# Learned estimates of DFT results for known or invented materials

At the ML-r2SCAN+rVV10 level, ScSe<sub>3</sub>Y (Pnma) shows an α<sub>V</sub>/3 at room temperature of 10.9 10⁻⁶/K.

According to ML-r²SCAN, Ba<sub>2</sub>N<sub>8</sub>Nb<sub>3</sub>Sb (P3m1) has an α<sub>V</sub>/3 at room temperature of 6.1 10⁻⁶/K.

At the ML-r2SCAN, quasi-harmonic to first order level, Al<sub>2</sub>Ni<sub>6</sub>Y<sub>3</sub> (Im-3m) shows an average linear CTE at room temperature (r2SCAN) of 11.9 10⁻⁶/K.

At the ML-r2SCAN, quasi-harmonic to first order level, CGaPdS (I4/mmm) shows an average linear CTE at room temperature (r2SCAN) of 9.3 10⁻⁶/K.